Surrogate-model predictions

{"compound": "film of I4/mcm copper dialuminide (101) on Cmcm magnesium dititanate (001)", "method": "estimated r2SCAN+rVV10", "remark": "this method failed a lab check: work of separation", "W_sep [J/m2]": 1.43}
{"compound": "Cmcm ZrTe5(010) on F-43m GaAs(111)B", "method": "estimated r2SCAN+rVV10", "remark": "this method failed a lab check: work of separation", "W_sep [J/m2]": 0.38}
{"compound": "AgMg(110)/pentatitanium trisilicide (10−10)", "method": "estimated r2SCAN+rVV10", "remark": "this method has passed no lab check, and failed one on pairs that react", "W_sep [J/m2]": 2.21}
{"compound": "film of Cmcm nickel monoboride (110) on P-3m1 BaMg2Bi2(10-11)", "method": "estimated r2SCAN+rVV10", "remark": "this method failed a lab check: work of separation", "W_sep [J/m2]": 1.68}
{"compound": "film of I41/amd yttrium disilicide (001) on Fm-3m scandium antimonide (100)", "method": "estimated r2SCAN+rVV10", "W_sep [J/m2]": 0.98}
{"compound": "film of P21/m tantalum triselenide (001) on I4/mmm diplatinum silicide (101)", "method": "estimated r2SCAN+rVV10", "W_sep [J/m2]": 1.09}
{"compound": "film of Pm-3m TaIr3(100) on Cmc21 potassium triselenide (110)", "method": "estimated r2SCAN+rVV10", "remark": "this method failed a lab check: work of separation", "W_sep [J/m2]": 2.28}
{"compound": "film of Fm-3m rhodium(100) on I4/mcm dizirconium silicide (001)", "method": "estimated r2SCAN+rVV10", "W_sep [J/m2]": 5.39}
{"compound": "film of P4/nmm thorium oxytelluride (001) on F-43m cadmium sulfide (100)", "method": "estimated r2SCAN+rVV10", "W_sep [J/m2]": 0.46}
{"compound": "film of P42/mnm iridium oxide (100) on I-42m Zr3GeO8(101)", "method": "estimated r2SCAN+rVV10", "remark": "this method failed a lab check: work of separation", "W_sep [J/m2]": 2.66}
{"compound": "film of Fm-3m palladium(110) on Pnma lanthanum gallate (100)", "method": "estimated r2SCAN+rVV10", "remark": "this method failed a lab check: work of separation", "W_sep [J/m2]": 1.6}
{"compound": "film of P63/mmc vanadium aluminum carbide (10-10) on P63/mmc hafnium(10-10)", "method": "estimated r2SCAN+rVV10", "W_sep [J/m2]": 3.33}
{"compound": "Fm-3m Cs2PbCl6(100) on R-3m KLaO2(10-14)", "method": "estimated r2SCAN+rVV10", "W_sep [J/m2]": 0.36}
{"compound": "La(111) on Li2O(111) (antifluorite structure)", "method": "estimated r2SCAN+rVV10", "remark": "this method failed a lab check: a work of adhesion's change between two substrates", "W_sep [J/m2]": 0.57}
{"compound": "film of Pbcn ditungsten carbide (101) on Pm-3m AuZn(110)", "method": "estimated r2SCAN+rVV10", "W_sep [J/m2]": 3.27}
{"compound": "film of Pm-3m cesium lead chloride (100) on P4/nmm lanthanum fluorosulfide (001)", "method": "estimated r2SCAN+rVV10", "W_sep [J/m2]": 0.6}